Estimated by a model fitted to DFT

ML-estimated r²SCAN+rVV10 gives P63/mmc Ti3SiC2(0001) on P6/mmm LaCu2(0001) an ideal work of separation (W_sep) of 3.71 J m⁻².